Surrogate-model predictions (not first-principles results):

compound & space group & functional & result \\
\hline
Ni₇InAs₂Te₂ & I4/mmm & ML-r²SCAN & ε″ (interband, 1 eV) 49.7 \\
Na2Zn3(MoO3)4 & C2/c & ML-r²SCAN + SOC & bandgap (r2SCAN, SOC included) 0.93 eV \\